MgZnAs2 (space group P212121, no. 19), Mg/Zn site exchange, charge: 0 / ML-r2SCAN / energy required to interchange two atoms on nearby lattice sites 0.26 eV
RhIn (space group P213), Rh and In on each other's sites, charge: 0 / ML-r2SCAN / energy required to interchange two atoms on nearby lattice sites 2.46 eV
La2ZrSe5 (space group Pnma, no. 62), La/Zr site exchange, charge: 0 / ML-r2SCAN / energy required to interchange two atoms on nearby lattice sites 1.77 eV
Sr6TmRh(BO3)6 (space group R-3, no. 148), Sr/Tm site exchange, charge: 0 / ML-r2SCAN / energy required to interchange two atoms on nearby lattice sites 1.06 eV
Zr2Ir (space group I4/mmm, no. 139), Ir/Zr site exchange, charge: 0 / ML-r2SCAN / energy required to interchange two atoms on nearby lattice sites 2.88 eV
C6H14O6 (space group P21/c), H and C on each other's sites, charge: 0 / ML-r2SCAN / energy required to interchange two atoms on nearby lattice sites 1.05 eV
Rb4CaCl6 (space group C2/m, no. 12), Ca/Rb site exchange, charge: 0 / ML-r²SCAN+rVV10 / energy required to interchange two atoms on nearby lattice sites 0.63 eV
W7Mo (space group Im-3m, no. 229), Mo/W site exchange, charge: 0 / ML-r2SCAN / energy required to interchange two atoms on nearby lattice sites -0.09 eV
FeCuSn3W3O14 (space group P-1, no. 2), W/Sn site exchange, charge: 0 / ML-r2SCAN / energy required to interchange two atoms on nearby lattice sites 3.27 eV
La2MnSrMo2O2 (space group P-4m2, no. 115), Sr/Mn site exchange, charge: 0 / ML-r2SCAN / energy required to interchange two atoms on nearby lattice sites 2.53 eV
Co2Ge (space group P-421m, no. 113), Co/Ge site exchange, charge: 0 / ML-r2SCAN / energy required to interchange two atoms on nearby lattice sites 1.07 eV
Sr4Mg3Ni2As6 (space group I4/mmm, no. 139), Mg/As site exchange, charge: 0 / ML-r2SCAN / energy required to interchange two atoms on nearby lattice sites 2.62 eV